Neural-network predictions for known or invented materials (not first-principles results):

formula, space group, system, method, remark, result
monoclinic Fe3CrV4O16, P2/m, -, ML-r²SCAN+U, -, rigidity modulus 55 GPa
orthorhombic WAlGe, Fdd2, -, ML-HSE06 hybrid DFT, -, estimated band gap 0.00 eV
Ag3Bi3TiS8, R-3m, "S vacancy, in the growth that favours it most", ML-r²SCAN with HSE06 band edges, further charges may be stable, formation energy for EF in the middle of the band gap 1.11 eV
Cs2Mg3SnSe6, C2/c, -, ML-HSE06 hybrid DFT, -, estimated band gap 2.04 eV
monoclinic SGeSi2As3(001) slab, C2/m, -, ML-r²SCAN+rVV10, -, ionisation energy 5.51 eV
PtIn2 in contact with O-terminated diamond(111), -, -, ML-r2SCAN meta-GGA, -, specific interface energy γi -1.99 J/m2
orthorhombic SrHfO3(010)/rhombohedral KSmS2(0001) interface, -, -, ML-r²SCAN+rVV10 with HSE06 band edges, 4f levels left out, ΔEv (SrHfO3 relative to KSmS2) -2.29 eV
film of tetragonal Sr3Ti2O7(001) on tetragonal NiSi3P4(100), -, -, ML-r²SCAN+rVV10, this method failed a lab check, ideal work of separation (W_sep) 0.68 J/m2
"InP1−xSbx (x = 0.4375)/In0.625Ga0.375As0.75Sb0.25 heterojunction, pseudomorphic on In0.125Al0.875Sb(001)", -, -, ML-HSE06 with spin–orbit coupling, this method failed a lab check, ΔEv (InP0.5625Sb0.4375 relative to In0.625Ga0.375As0.75Sb0.25) -0.14 eV
"amorphous ScSiTaON (20.9 at.% Sc, 16.2 at.% Si, 2.4 at.% Ta, 42.4 at.% O and 18.2 at.% N)", -, -, ML-r2SCAN meta-GGA, a learned potential made the glass, estimated bandgap with tail states 3.09 eV
trigonal MgBe5In14Ga21N39, P31c, -, ML-r2SCAN meta-GGA, -, heat of formation -0.45 eV/atom
CsOCN, Ima2, -, ML-r2SCAN meta-GGA, -, estimated band gap 5.21 eV
tetragonal CaCu2Mg4, I4/mmm, -, "an ML model of the bands' velocities (r²SCAN, with PBEsol's spin-orbit correction)", -, r2SCAN plasma frequency 5.32 eV
"amorphous AlBSiSrON (16.6 at.% Al, 14.9 at.% B, 8.9 at.% Si, 2.1 at.% Sr, 37.9 at.% O and 19.5 at.% N)", -, -, ML-r2SCAN meta-GGA, a learned potential made the glass, ε(0) 7.10
crystalline V3Ag gate electrode on HfO2, -, -, ML-r2SCAN meta-GGA, a learned potential made the glass; this method failed a lab check, effective work function 3.79 eV
cubic Si19C4(100) slab, I-43m, -, ML-r2SCAN meta-GGA, -, WF 4.81 eV
"amorphous Te-Sb-As-Se (18 at.% Sb, 11 at.% As and 5 at.% Se, balance Te)", -, -, ML-r²SCAN+D3, a learned potential made the glass, form. energy 0.05 eV/atom
tetragonal CuGeBeAlTe4, I-4, -, ML-r2SCAN meta-GGA, -, rigidity modulus 24.3 GPa
orthorhombic Ba4Sn3O10, Cmce, -, ML-HSE06 hybrid DFT, -, estimated band gap 4.36 eV
Sn17Se2, R-3m, -, ML-r²SCAN+rVV10, -, estimated band gap 0.00 eV
triclinic MgZnSi2Sn2O10, P-1, -, ML-r2SCAN meta-GGA, -, low-frequency dielectric constant 9.9
monoclinic BaCa6GaSi3Ge, P21, -, ML-r2SCAN meta-GGA, -, rigidity modulus 26.2 GPa
"KNbO3/PbTiO3 heterojunction, pseudomorphic on BiScO3(001)", -, -, an ML model of a dielectric-dependent hybrid with spin–orbit coupling, this method failed a lab check, ΔEc (PbTiO3 relative to KNbO3) 0.37 eV
MoSe2 monolayer contacted by Cu(110), -, -, ML-r²SCAN+rVV10, -, ideal work of separation (unrelaxed) 1.01 J/m2